## monoclinic Li2Sr2Al(VO4)3 (P2_1/c, #14)
ML-r²SCAN shifted to the HSE06 gap results
direct-transition absorption onset at α = 1 × 10⁴ cm⁻¹: 5.1 eV

## tetragonal Pa3Zn3Ni2Pt (I4/mmm, #139)
ML-r2SCAN meta-GGA results
localized surface plasmon resonance quality factor −ε_1/ε_2 at 633 nm: 0.1

## Ag4Zn5Ge2 (P2/m)
ML-r2SCAN meta-GGA results
localized surface plasmon resonance quality factor −ε_1/ε_2 at 633 nm: 0.8

## cubic Gd3W2As3N12 (Ia-3d, #230)
ML-PBEsol+U, on the structure from r²SCAN, of the electrons alone, at long wavelengths results
birefringence Δn: 0.00